{"formula": "tetragonal Ca5In2Sn", "sg": "I4/mcm", "xc": "ML-r²SCAN", "resistivity scaling figure of merit ρλ for the best axis [×10⁻¹⁶ Ω m²]": 29.5}
{"formula": "tetragonal Sr15Al6Fe7Co24Sb4", "sg": "I4/mcm", "xc": "ML-r²SCAN", "resistivity scaling figure of merit ρλ for the best axis [×10⁻¹⁶ Ω m²]": 39.4}
{"formula": "orthorhombic SrCu2Mg10", "sg": "Fmmm", "xc": "ML-r²SCAN", "resistivity scaling figure of merit ρλ for the best axis [×10⁻¹⁶ Ω m²]": 12.6}
{"formula": "rhombohedral BaCa3Pd8", "sg": "R3m", "xc": "ML-r²SCAN", "resistivity scaling figure of merit ρλ for the best axis [×10⁻¹⁶ Ω m²]": 22.2}
{"formula": "orthorhombic Sc21FeCo9Ru14", "sg": "Imm2", "xc": "ML-r²SCAN", "resistivity scaling figure of merit ρλ for the best axis [×10⁻¹⁶ Ω m²]": 16.4}
{"formula": "monoclinic Ba5VC4", "sg": "C2/m", "xc": "ML-r²SCAN", "resistivity scaling figure of merit ρλ for the best axis [×10⁻¹⁶ Ω m²]": 34.9}
{"formula": "Ba2Sr2SiGe", "sg": "Amm2", "xc": "ML-r²SCAN", "resistivity scaling figure of merit ρλ for the best axis [×10⁻¹⁶ Ω m²]": 236}
{"formula": "orthorhombic Mn2RhSb", "sg": "Imm2", "xc": "ML-r²SCAN", "resistivity scaling figure of merit ρλ for the best axis [×10⁻¹⁶ Ω m²]": 15.4}
{"formula": "GdPd2Ge2", "sg": "P3m1", "xc": "ML-r²SCAN", "resistivity scaling figure of merit ρλ for the best axis [×10⁻¹⁶ Ω m²]": 11.6}
{"formula": "orthorhombic La6Mg5Al", "sg": "Cmmm", "xc": "ML-r²SCAN", "resistivity scaling figure of merit ρλ for the best axis [×10⁻¹⁶ Ω m²]": 20.1}
{"formula": "tetragonal DyRu2As2", "sg": "I4/mmm", "xc": "ML-r²SCAN", "resistivity scaling figure of merit ρλ for the best axis [×10⁻¹⁶ Ω m²]": 10.1}
{"formula": "rhombohedral Ca4RhAu3", "sg": "R-3m", "xc": "ML-r²SCAN", "resistivity scaling figure of merit ρλ for the best axis [×10⁻¹⁶ Ω m²]": 12.2}